# Neural-network predictions for known or invented materials

Ga5As3S3 [Pna21], temperature: 300
functional: ML-r²SCAN
directionally averaged lattice thermal conductivity κl at 300 K for a monoisotopic composition (Peierls–Boltzmann equation, r2SCAN): 12.2 W/m·K

Mg2GeTe4 [Pnma], temperature: 300 K
functional: ML-r²SCAN+rVV10
κL (isotopically pure): 1.76 W/m·K